{"compound": "ordered Cs0.4K0.6H", "space_group": "C2/m", "method": "ML-r2SCAN+rVV10 shifted to the HSE06 gap", "onset of direct absorption at 1 per μm [eV]": 3.84}
{"compound": "ordered SrSe0.75S0.25", "space_group": "P4/mmm", "method": "ML-r2SCAN+rVV10 shifted to the HSE06 gap", "onset of direct absorption at 1 per μm [eV]": 3.63}
{"compound": "CsSe4O6Cl", "space_group": "P6/mmm", "method": "ML-r2SCAN+rVV10 shifted to the HSE06 gap", "onset of direct absorption at 1 per μm [eV]": 4.30}
{"compound": "K2MgTiO4", "space_group": "Cc", "method": "ML-r2SCAN shifted to the HSE06 gap", "onset of direct absorption at 1 per μm [eV]": 6.07}
{"compound": "KSrO2N5", "space_group": "P1", "method": "ML-r2SCAN shifted to the HSE06 gap", "onset of direct absorption at 1 per μm [eV]": 4.27}
{"compound": "BiP2F5", "space_group": "P-1", "method": "ML-r2SCAN+rVV10 shifted to the HSE06 gap", "onset of direct absorption at 1 per μm [eV]": 2.54}
{"compound": "PuZrH4S2", "space_group": "P21", "method": "ML-r2SCAN shifted to the HSE06 gap", "onset of direct absorption at 1 per μm [eV]": 1.35}
{"compound": "SrTiO2(TeO3)", "space_group": "P1", "method": "ML-r2SCAN shifted to the HSE06 gap", "onset of direct absorption at 1 per μm [eV]": 4.09}